Estimates, from a fitted model

Each compound, then its ML-estimated elastic constant C11 [gigapascals]
Ir0.1Pd0.9 260
Ia$\bar{3}$d Ba$_3$B$_2$Si$_3$O$_{12}$ 180
Li2FeP2O7 120
Lu$_{0.85}$La$_{0.15}$ 76
Cu$_{0.99}$Au$_{0.01}$ 170
YbMg$_8$Cr$_4$ 90
LaAlS$_3$ 120
Ti$_{0.37}$V$_{0.63}$ 160
N$_3$S$_4$ 17
MgAu$_2$ 130
NaCdF$_3$ 120
CoPd2 260
La2SeF4 150
Im$\bar{3}$m Mo$_{0.89}$Fe$_{0.11}$ 420
YAlSn 140
Fe6MoC4 370
MnAl$_{0.9}$S$_{0.1}$Cu$_2$ 140
CeBi12Ru4 120
sulfur hexachloride (SCl$_6$) 11
Fm-3m Ti0.98Rh0.02C0.91 500
Ag3PH6Se7 29
Nb5As4 210
SrH$_6$SeS$_3$ 26
CdCrO$_2$ 200